# Approximate values from a learned model for materials that may not exist

cubic ScSe(100)/cubic SrO(100) interface; ML-r2SCAN+rVV10 with HSE06 band edges (remark: this method failed a lab check); n-type Schottky barrier height: 0.62 eV
La in W at 600 K; ML-r²SCAN; free energy of grain boundary segregation: -2.70 eV
Ta₃Fe₈Ge (space group R3m); ML-r²SCAN; plasma frequency ωp: 2.37 eV
Ca3HfSe3O14 (space group P1), Ca and Se on each other's sites, charge: 0; ML-r²SCAN; total energy change on exchanging the positions of two nearby atoms: 4.50 eV